A fitted model's guesses for real and hypothetical materials:

* interface of CdSe with CdS₀.₇₅Se₀.₁₂₅Te₀.₁₂₅ on a (001) ZnS₀.₉₃₇₅Se₀.₀₆₂₅ substrate: ML-HSE06 + spin-orbit coupling (remark: this method failed a lab check) band offset VBM(CdSe) − VBM(CdS₀.₇₅Se₀.₁₂₅Te₀.₁₂₅) 0.15 eV
* Zn0.4375Cd0.5625Se/Cd0.6875Mg0.3125S on Zn0.75Cd0.25Se(001): ML-HSE06 + spin-orbit coupling (remark: this method failed a lab check) band offset VBM(Zn₀.₄₃₇₅Cd₀.₅₆₂₅Se) − VBM(Cd₀.₆₈₇₅Mg₀.₃₁₂₅S) 0.90 eV
* interface of InAsP (P fraction 0.9375) with SiGe (Ge fraction 0.53125) on a (001) Ge substrate: ML-HSE06 + spin-orbit coupling (remark: this method failed a lab check) band offset VBM(InAs₀.₀₆₂₅P₀.₉₃₇₅) − VBM(Si₀.₄₆₈₇₅Ge₀.₅₃₁₂₅) -0.45 eV
* interface of In₀.₃₁₂₅Al₀.₆₈₇₅As₀.₂₅P₀.₇₅ with In₀.₀₆₂₅Ga₀.₉₃₇₅As₀.₈₇₅P₀.₁₂₅ on a (001) InP substrate: ML-HSE06 + spin-orbit coupling (remark: this method failed a lab check) band offset VBM(In₀.₃₁₂₅Al₀.₆₈₇₅As₀.₂₅P₀.₇₅) − VBM(In₀.₀₆₂₅Ga₀.₉₃₇₅As₀.₈₇₅P₀.₁₂₅) -0.60 eV
* interface of InGaAs (In fraction 0.375) with ZnMgTe (Zn fraction 0.6875) on a (001) InP substrate: ML-HSE06 + spin-orbit coupling (remark: this method failed a lab check) band offset VBM(In₀.₃₇₅Ga₀.₆₂₅As) − VBM(Zn₀.₆₈₇₅Mg₀.₃₁₂₅Te) 0.13 eV
* interface of GaN with In₀.₂₅Al₀.₃₁₂₅Ga₀.₄₃₇₅N on a (0001) Al₀.₁₈₇₅Ga₀.₈₁₂₅N substrate: ML-HSE06 + spin-orbit coupling (remark: this method failed a lab check) band offset VBM(GaN) − VBM(In₀.₂₅Al₀.₃₁₂₅Ga₀.₄₃₇₅N) -0.05 eV
* interface of GaAsP (P fraction 0.5) with In₀.₂₅Al₀.₇₅As₀.₈₁₂₅P₀.₁₈₇₅ on a (001) AlAs substrate: ML-HSE06 + spin-orbit coupling (remark: this method failed a lab check) band offset VBM(GaAs₀.₅P₀.₅) − VBM(In₀.₂₅Al₀.₇₅As₀.₈₁₂₅P₀.₁₈₇₅) 0.30 eV
* interface of InAlAs (In fraction 0.5) with In₀.₆₈₇₅Al₀.₁₈₇₅Ga₀.₁₂₅As on a (001) GaAs₀.₃₁₂₅Sb₀.₆₈₇₅ substrate: ML-HSE06 + spin-orbit coupling (remark: this method failed a lab check) band offset VBM(In₀.₅Al₀.₅As) − VBM(In₀.₆₈₇₅Al₀.₁₈₇₅Ga₀.₁₂₅As) -0.13 eV
* In0.625Ga0.375As0.8125P0.1875/In0.5Al0.25Ga0.25As0.9375Sb0.0625 on InP(001): ML-HSE06 + spin-orbit coupling (remark: this method failed a lab check) band offset VBM(In₀.₆₂₅Ga₀.₃₇₅As₀.₈₁₂₅P₀.₁₈₇₅) − VBM(In₀.₅Al₀.₂₅Ga₀.₂₅As₀.₉₃₇₅Sb₀.₀₆₂₅) -0.01 eV
* interface of InGaAs (In fraction 0.75) with AlAsSb (Sb fraction 0.75) on a (001) InP substrate: ML-HSE06 + spin-orbit coupling (remark: this method failed a lab check) band offset VBM(In₀.₇₅Ga₀.₂₅As) − VBM(AlAs₀.₂₅Sb₀.₇₅) -0.19 eV
* Hg0.625Mg0.375Se/In0.9375Al0.0625As0.875Sb0.125 on AlAs0.25Sb0.75(001): ML-HSE06 + spin-orbit coupling (remark: this method failed a lab check) band offset VBM(Hg₀.₆₂₅Mg₀.₃₇₅Se) − VBM(In₀.₉₃₇₅Al₀.₀₆₂₅As₀.₈₇₅Sb₀.₁₂₅) -0.74 eV
* interface of InAs with AlGaAs (Al fraction 0.25) on a (110) GaAs₀.₅P₀.₅ substrate: ML-HSE06 + spin-orbit coupling (remark: this method failed a lab check) band offset VBM(InAs) − VBM(Al₀.₂₅Ga₀.₇₅As) 0.58 eV
* interface of InGaP (In fraction 0.9375) with Hg₀.₂₅Zn₀.₇₅S₀.₅Se₀.₅ on a (110) Si₀.₇₅Ge₀.₂₅ substrate: ML-HSE06 + spin-orbit coupling (remark: this method failed a lab check) band offset VBM(In₀.₉₃₇₅Ga₀.₀₆₂₅P) − VBM(Hg₀.₂₅Zn₀.₇₅S₀.₅Se₀.₅) 0.64 eV
* interface of AlAsP (P fraction 0.4375) with AlGaAs (Al fraction 0.9375) on a (110) GaP₀.₆₂₅Sb₀.₃₇₅ substrate: ML-HSE06 + spin-orbit coupling (remark: this method failed a lab check) band offset VBM(AlAs₀.₅₆₂₅P₀.₄₃₇₅) − VBM(Al₀.₉₃₇₅Ga₀.₀₆₂₅As) -0.16 eV
* interface of GaAsSb (Sb fraction 0.25) with In₀.₁₈₇₅Ga₀.₈₁₂₅As₀.₃₁₂₅P₀.₃₇₅Sb₀.₃₁₂₅ on a (001) GaAs substrate: ML-HSE06 + spin-orbit coupling (remark: this method failed a lab check) band offset VBM(GaAs₀.₇₅Sb₀.₂₅) − VBM(In₀.₁₈₇₅Ga₀.₈₁₂₅As₀.₃₁₂₅P₀.₃₇₅Sb₀.₃₁₂₅) 0.01 eV
* Al0.6875Ga0.3125As0.5P0.5/GaP on In0.25Al0.75P(110): ML-HSE06 + spin-orbit coupling (remark: this method failed a lab check) band offset VBM(Al₀.₆₈₇₅Ga₀.₃₁₂₅As₀.₅P₀.₅) − VBM(GaP) -0.21 eV
* AlAs0.3125Sb0.6875/In0.0625Al0.9375As0.125Sb0.875 on GaSb(001): ML-HSE06 + spin-orbit coupling (remark: this method failed a lab check) band offset VBM(AlAs₀.₃₁₂₅Sb₀.₆₈₇₅) − VBM(In₀.₀₆₂₅Al₀.₉₃₇₅As₀.₁₂₅Sb₀.₈₇₅) -0.08 eV
* interface of AlGaN (Al fraction 0.75) with In₀.₁₂₅Al₀.₃₁₂₅Ga₀.₅₆₂₅N on a (0001) GaN substrate: ML-HSE06 + spin-orbit coupling (remark: this method failed a lab check) band offset VBM(Al₀.₇₅Ga₀.₂₅N) − VBM(In₀.₁₂₅Al₀.₃₁₂₅Ga₀.₅₆₂₅N) -0.37 eV
* Ge/In0.375Al0.625P0.25Sb0.75 on ZnSe0.5Te0.5(001): ML-HSE06 + spin-orbit coupling (remark: this method failed a lab check) band offset VBM(Ge) − VBM(In₀.₃₇₅Al₀.₆₂₅P₀.₂₅Sb₀.₇₅) 0.20 eV
* interface of InGaAs (In fraction 0.4375) with AlGaAs (Al fraction 0.6875) on a (110) Ge substrate: ML-HSE06 + spin-orbit coupling (remark: this method failed a lab check) band offset VBM(In₀.₄₃₇₅Ga₀.₅₆₂₅As) − VBM(Al₀.₆₈₇₅Ga₀.₃₁₂₅As) 0.60 eV
* interface of ZnTe with MgTe on a (001) InP substrate: ML-HSE06 + spin-orbit coupling (remark: this method failed a lab check) band offset VBM(ZnTe) − VBM(MgTe) 0.65 eV
* interface of GaSb with In₀.₈₁₂₅Al₀.₁₈₇₅P₀.₇₅Sb₀.₂₅ on a (110) GaSb substrate: ML-HSE06 + spin-orbit coupling (remark: this method failed a lab check) band offset VBM(GaSb) − VBM(In₀.₈₁₂₅Al₀.₁₈₇₅P₀.₇₅Sb₀.₂₅) 0.58 eV
* In0.625Al0.25Ga0.125P/In0.1875Al0.625Ga0.1875P on InP(110): ML-HSE06 + spin-orbit coupling (remark: this method failed a lab check) band offset VBM(In₀.₆₂₅Al₀.₂₅Ga₀.₁₂₅P) − VBM(In₀.₁₈₇₅Al₀.₆₂₅Ga₀.₁₈₇₅P) 0.02 eV
* interface of InGaP (In fraction 0.0625) with InGaP (In fraction 0.625) on a (110) InP substrate: ML-HSE06 + spin-orbit coupling (remark: this method failed a lab check) band offset VBM(In₀.₀₆₂₅Ga₀.₉₃₇₅P) − VBM(In₀.₆₂₅Ga₀.₃₇₅P) 0.20 eV